Estimated by a model fitted to DFT

Task: estimate the estimated r2SCAN+rVV10 result for the tetragonal Zr5Te4(110)/hexagonal YCu5(10-10) interface.
Answer: interfacial work of separation 1.61 J m⁻²

Task: estimate the estimated r2SCAN+rVV10 result for the cubic BP(110)/orthorhombic Ca2SnO4(010) interface.
Answer: interfacial work of separation 2.14 J m⁻²

Task: estimate the estimated r2SCAN+rVV10 result for Cmcm SrSn(010) on I4/mcm Fe2B(101).
Answer: interfacial work of separation 1.47 J m⁻²

Task: estimate the estimated r2SCAN+rVV10 result for the hexagonal ZrNi3(10-10)/orthorhombic ScGe(111) interface.
Answer: interfacial work of separation 3.27 J m⁻²

Q: What does estimated r2SCAN+rVV10 give for the 3C-Ag(111)/trigonal Ti6O(0001) interface?
A: The interfacial work of separation is 3.51 J m⁻².

Task: estimate the estimated r2SCAN+rVV10 result for the CrSi2-type TaGe2(10-11)/monoclinic CoGe(110) interface.
Answer: interfacial work of separation 3.07 J m⁻²

Q: What does estimated r2SCAN+rVV10 give for the hexagonal close-packed Lu(10-11)/tetragonal LaOF(101) interface (remark: this method failed a lab check: work of separation)?
A: The interfacial work of separation is 1.4 J m⁻².

Q: What does estimated r2SCAN+rVV10 give for the Au(001)/B-terminated VB2(0001) interface (remark: this method has passed no lab check, and failed one on pairs that react)?
A: The interfacial work of separation is 2.58 J m⁻².

Q: What does estimated r2SCAN+rVV10 give for the Mg(0001)/InTaO4(010) interface (remark: this method failed a lab check: a work of adhesion's change between two substrates)?
A: The interfacial work of separation is 1.83 J m⁻².

Q: What does estimated r2SCAN+rVV10 give for P63/mmc Pt2B(0001) on I-43d Bi4Ge3O12(100) (remark: this method failed a lab check: work of separation)?
A: The interfacial work of separation is 1.15 J m⁻².

Task: estimate the estimated r2SCAN+rVV10 result for the AgMg(110)/NbSi2(0001) interface (remark: this method has passed no lab check, and failed one on pairs that react).
Answer: interfacial work of separation 2.29 J m⁻²

Task: estimate the estimated r2SCAN+rVV10 result for the orthorhombic NiGe(011)/tetragonal TmOI(001) interface (remark: this method failed a lab check: work of separation).
Answer: interfacial work of separation 0.35 J m⁻²

Task: estimate the estimated r2SCAN+rVV10 result for Y(0001) on PdSi(111) (MnP structure) (remark: this method has passed no lab check, and failed one on pairs that react).
Answer: interfacial work of separation 3.34 J m⁻²

Q: What does estimated r2SCAN+rVV10 give for the L12 Ni3Si(111)/face-centered cubic Pt(111) interface?
A: The interfacial work of separation is 4.21 J m⁻².

Task: estimate the estimated r2SCAN+rVV10 result for the CuAu-type NbIr(101)/tetragonal Ti5Si4(001) interface.
Answer: interfacial work of separation 4.22 J m⁻²

Task: estimate the estimated r2SCAN+rVV10 result for I41/amd Mo2N(100) on P21/c As2S3(010) (remark: this method failed a lab check: work of separation).
Answer: interfacial work of separation 1.52 J m⁻²